Machine-learning estimates, not calculations

{"compound": "rhombohedral PtCoO2 (01-12) on orthorhombic WTe2 (001)", "method": "estimated r2SCAN+rVV10", "W_sep [J m-2]": 0.7}
{"compound": "hexagonal Pt2B (0001) on tetragonal TaRu (110)", "method": "estimated r2SCAN+rVV10", "W_sep [J m-2]": 4.6}
{"compound": "tetragonal ZrS (001) on cubic TbHg (111)", "method": "estimated r2SCAN+rVV10", "W_sep [J m-2]": 1.5}
{"compound": "hexagonal Ni3N (0001) on tetragonal Ir3Si (101)", "method": "estimated r2SCAN+rVV10", "W_sep [J m-2]": 5}
{"compound": "hexagonal Cd (0001) on rhombohedral KBiS2 (11-20)", "method": "estimated r2SCAN+rVV10", "remark": "this method failed a lab check: work of separation", "W_sep [J m-2]": 0.5}
{"compound": "Pmmn Cu3Sn(001) on Fm-3m NaH(100)", "method": "estimated r2SCAN+rVV10", "remark": "this method failed a lab check: work of separation", "W_sep [J m-2]": 0.5}
{"compound": "cubic TbAs (100) on trigonal SrMg2Bi2 (0001)", "method": "estimated r2SCAN+rVV10", "remark": "this method failed a lab check: work of separation", "W_sep [J m-2]": 0.9}
{"compound": "Fm-3m Pb(111) on Pnma GaO2H(100)", "method": "estimated r2SCAN+rVV10", "remark": "this method failed a lab check: work of separation", "W_sep [J m-2]": 0.4}
{"compound": "tetragonal CuAu (110) on orthorhombic CoGe2 (201)", "method": "estimated r2SCAN+rVV10", "W_sep [J m-2]": 2.4}
{"compound": "monoclinic Ni3Sn4 (100) on rhombohedral NiCl2 (0001)", "method": "estimated r2SCAN+rVV10", "remark": "this method failed a lab check: work of separation", "W_sep [J m-2]": 0.5}
{"compound": "Pt (111)–δ-MoN-structured MoN (10−11) interface", "method": "estimated r2SCAN+rVV10", "remark": "this method has passed no lab check, and failed one on pairs that react", "W_sep [J m-2]": 3.7}
{"compound": "tetragonal NbAs (101) on cubic Tl2PtCl6 (111)", "method": "estimated r2SCAN+rVV10", "remark": "this method failed a lab check: work of separation", "W_sep [J m-2]": 1.1}
{"compound": "Pm-3m Ti3InN(100) on P-3m1 Ta2C(10-10)", "method": "estimated r2SCAN+rVV10", "W_sep [J m-2]": 5}
{"compound": "orthorhombic KAs (001) on cubic KCl (110)", "method": "estimated r2SCAN+rVV10", "W_sep [J m-2]": 0.5}
{"compound": "cubic BaMoO3 (111) on orthorhombic SrCO3 (100)", "method": "estimated r2SCAN+rVV10", "remark": "this method failed a lab check: work of separation", "W_sep [J m-2]": 1.1}
{"compound": "P6/mmm NbAu2(11-20) on I-42d MgGeP2(001)", "method": "estimated r2SCAN+rVV10", "remark": "this method failed a lab check: work of separation", "W_sep [J m-2]": 2.6}